Surrogate-model predictions for real and hypothetical materials (not calculations)

1. Ti2Pd on Si(111): ML-r2SCAN with HSE06 band edges (remark: this method failed a lab check) Schottky barrier height for electrons 0.31 eV
2. HfNi2Ga on 4H-SiC(0001): ML-r2SCAN with HSE06 band edges (remark: this method failed a lab check) Schottky barrier height for electrons 1.04 eV
3. ZrVSi contact on N-terminated diamond(001): ML-r2SCAN with HSE06 band edges (remark: this method failed a lab check) Schottky barrier height for electrons 3.43 eV
4. PdGa5 contact on AlN(0001): ML-r2SCAN with HSE06 band edges (remark: this method failed a lab check) Schottky barrier height for electrons 2.50 eV
5. Zr2Si on AlGaAs2(110): ML-r2SCAN with HSE06 band edges (remark: this method failed a lab check) Schottky barrier height for electrons 0.72 eV
6. PtGe contact on SiGe(001): ML-r2SCAN with HSE06 band edges (remark: this method failed a lab check) Schottky barrier height for electrons 0.86 eV
7. YSn3 contact on Ge(111): ML-r2SCAN with HSE06 band edges (remark: this method failed a lab check) Schottky barrier height for electrons 0.39 eV
8. ZrW2 contact on β-Ga2O3(-201): ML-r2SCAN with HSE06 band edges (remark: this method failed a lab check) Schottky barrier height for electrons -0.13 eV
9. ScRh3 on ZnO(10-10): ML-r2SCAN with HSE06 band edges (remark: this method failed a lab check) Schottky barrier height for electrons -0.28 eV
10. NiAs contact on 4H-SiC(000-1): ML-r2SCAN with HSE06 band edges (remark: this method failed a lab check) Schottky barrier height for electrons 1.39 eV
11. Tb on AlN(000-1): ML-r2SCAN with HSE06 band edges (remark: this method failed a lab check; 4f levels left out) Schottky barrier height for electrons 2.08 eV
12. Pt3Ga contact on AlGaN2(000-1): ML-r2SCAN with HSE06 band edges (remark: this method failed a lab check) Schottky barrier height for electrons 2.46 eV
13. IrGa contact on Si(110), with interfacial S: ML-r2SCAN with HSE06 band edges (remark: this method failed a lab check) Schottky barrier height for electrons 0.43 eV
14. RuGa contact on InAs(001): ML-r2SCAN with HSE06 band edges (remark: this method failed a lab check) Schottky barrier height for electrons -0.34 eV
15. HfPt3 contact on Ge(110): ML-r2SCAN with HSE06 band edges (remark: this method failed a lab check) Schottky barrier height for electrons 0.55 eV
16. Nb3Au2 contact on AlN(000-1): ML-r2SCAN with HSE06 band edges (remark: this method failed a lab check) Schottky barrier height for electrons 2.29 eV
17. YAu on Ge(001): ML-r2SCAN with HSE06 band edges (remark: this method failed a lab check) Schottky barrier height for electrons 0.22 eV
18. La3Se4 contact on InP(001): ML-r2SCAN with HSE06 band edges (remark: this method failed a lab check) Schottky barrier height for electrons 0.12 eV
19. Y5Si3 contact on diamond(001): ML-r2SCAN with HSE06 band edges (remark: this method failed a lab check) Schottky barrier height for electrons 4.24 eV
20. CrB2 contact on diamond(110): ML-r2SCAN with HSE06 band edges (remark: this method failed a lab check) Schottky barrier height for electrons 4.36 eV
21. TiAl contact on AlN(10-10): ML-r2SCAN with HSE06 band edges (remark: this method failed a lab check) Schottky barrier height for electrons 2.53 eV
22. VPt on c-BN(110): ML-r2SCAN with HSE06 band edges (remark: this method failed a lab check) Schottky barrier height for electrons 3.21 eV
23. TiAl contact on Ga2AsSb(001): ML-r2SCAN with HSE06 band edges (remark: this method failed a lab check) Schottky barrier height for electrons 0.02 eV
24. Ti2Ga3 contact on InGaAs2(001): ML-r2SCAN with HSE06 band edges (remark: this method failed a lab check) Schottky barrier height for electrons -0.12 eV